A fitted model's guesses for real and hypothetical materials (not first-principles results)

Formula & Symmetry & Case & Functional & Remark & Result \\
\hline
Pt$_{2}$AlSi & No. 31 & - & ML-DFT (r2SCAN) & - & estimated band gap 0.00 eV \\
ErNiAu$_{3}$ (131) surface & No. 65 & - & ML-DFT (r2SCAN) & - & surface energy 1.20 J/m² \\
RbYMgTe$_{3}$ & No. 2 & - & ML-r2SCAN+rVV10 & - & mean electron effective mass 0.72 electron masses \\
Pd$_6$Bi$_3$AlSc$_2$Hf$_6$ & I-42d & - & ML-DFT (r2SCAN) & - & hole mass 1.20 m_e \\
alpha-W & - & dilute S dopant & ML-DFT (r2SCAN) & - & heat of solution from its element 2.77 eV \\
amorphous SiO2/HfO2 with an oxide layer of Zr & - & - & ML-DFT (r2SCAN) & a learned potential made the glass; this method failed a lab check; the HfO2 is largely crystalline & threshold shift -0.091 V \\
a-Ta$_{0.59}$Hf$_{0.34}$Ge$_{0.07}$O$_{2.29}$ & - & - & ML-r2SCAN+rVV10 & a learned potential made the glass & formation energy -3.15 eV/atom \\
RbBiPbBr$_{6}$ & No. 149 & - & ML-r2SCAN+rVV10 & - & formation energy -1.14 eV per atom \\